Machine-learning estimates, not calculations

estimated r2SCAN run on Al2O3 (R-3c), vacancy-assisted Cu on Al sites (with V_Al), q = -4, corundum finished: migration barrier = 2.33 eV
surrogate r2SCAN run on 4H-SiC, diffusing Ti interstitials with charge +1 finished: migration barrier = 3.03 eV
surrogate r2SCAN run on rutile GeO2, +1 state of Ga on O moving with a neighbouring V_O finished: migration enthalpy = 3.01 eV
ML-estimated r2SCAN run on TaN, substitutional Mn on the N sublattice diffusing with a N vacancy, WC-type finished: migration barrier = 4.42 eV